| Crystal | Symmetry | Theory | Result |
|---|---|---|---|
| MgNi6In8 | R-3 | ML-r²SCAN | interband ε2 (1.5 eV) 17.4 |
| tetragonal Ca2GaVB2 | No. 83 | ML-r2SCAN+rVV10 | interband ε2 (0.75 eV) 31.0 |
| cubic Cs8Ga5H15 | No. 203 | ML-r2SCAN+SOC | conduction spin splitting 0.0 meV |
| monoclinic ClCr2O4 | No. 10 | ML-r2SCAN+U | interband ε2 (0.5 eV) 10.5 |
| tetragonal Sr2ZnN2 (001)/monoclinic BiSe2 (100) stack | - | ML-r2SCAN+rVV10 | shortest distance across 2.14 Å |
| ZrAgNiSn | P-31m | ML-r²SCAN | estimated band gap with spin-orbit coupling 0.00 eV |
| monoclinic Sc2MnSn2 | No. 12 | ML-r²SCAN | resistivity times mean free path along best axis 44.6 ×10⁻¹⁶ Ω m² |
| PdAuF6 | P-1 | ML-r2SCAN shifted to the HSE06 gap | direct absorption at 589 nm 0.1 per μm |
| Sc7Fe3 | P63mc | ML-r²SCAN | resistivity times mean free path along worst axis 59 ×10⁻¹⁶ Ω m² |
| monoclinic Ba3Mg2In3 | No. 15 | ML-r²SCAN | volume 35.6 Å³ per atom |
| Sr2Cu2Ca | C2/m | ML-r²SCAN | reflectance (650 nm) 69.2 % |
| orthorhombic Tl2Pd3S4 | No. 70 | ML-r²SCAN | vibrational free energy (1000 K) -449 meV/atom |